Neural-network predictions for known or invented materials (not first-principles results)

According to ML-r2SCAN+rVV10, Al (111) deposited on antifluorite-structured Na$_{2}$O (110) (remark: this method failed a lab check) has a W$_{sep}$ of 1.30 J/m². At the ML-r²SCAN level, the (10$\bar{2}$) face of ZrHfCa$_{2}$S$_{6}$ [No. 14] shows a surface energy of 0.70 J/m². At the ML-r2SCAN+rVV10 level, Sb$_{3}$AsSe$_{6}$ [No. 160] shows a shear modulus μ of 18.9 GPa. At the ML-r²SCAN level, amorphous La72Si28 oxide (remark: a learned potential made the glass) shows a formation energy of -3.47 eV/atom.